Estimated by a model fitted to DFT

According to ML-predicted r2SCAN+rVV10, face-centered cubic Au(110) grown on hexagonal BaAgSb(10-10) (remark: this method failed a lab check: work of separation) has an ideal work of separation (W$_{sep}$) of 1.61 J m-2.